Machine-learning estimates, not calculations

At the estimated r2SCAN+rVV10 level, cubic LaSb(100) on a tetragonal Sn(100) substrate shows a work of interfacial separation of 1 J/m2.